Machine-learning estimates, not calculations

At the surrogate hybrid DFT (HSE06) level, carbon at an interstitial site complexed with fluorine at an interstitial site (C<sub>i</sub>–F<sub>i</sub>) in polar orthorhombic hafnium(IV) oxide in Pca2<sub>1</sub> shows a pair binding energy ((C<sub>i</sub>-F<sub>i</sub>)′′′ from C<sub>i</sub>′′ + F<sub>i</sub>′, positive = bound) of 0.18 eV.

According to estimated DFT (r2SCAN), copper hopping between interstitial positions in monoclinic zirconium(IV) oxide in P2<sub>1</sub>/c (neutral charge state) has a migration barrier of 1.89 eV.

At the surrogate hybrid DFT (HSE06) level, a substitutional bismuth impurity at the silicon site complexed with a substitutional indium impurity at the carbon site (Bi<sub>Si</sub>–In<sub>C</sub>) in 4H-carborundum in P6<sub>3</sub>mc shows a pair binding energy ((Bi<sub>Si</sub>-In<sub>C</sub>)<sup>••</sup> from Bi<sub>Si</sub><sup>•</sup> + In<sub>C</sub><sup>•</sup>, positive = bound) of 0.09 eV.